Neural-network predictions for materials that may not exist (not first-principles results).

When Ba2GeF8 in C2/m is calculated with ML-r2SCAN + SOC, the valence spin splitting is 0.00 meV.